Surrogate-model predictions (not first-principles results).

We ran ML-r2SCAN meta-GGA on tetragonal AgZn2YS4 [I-42m] (at 300 kelvin) and found that its isotopically pure lattice thermal conductivity is 1.80 W/(m K).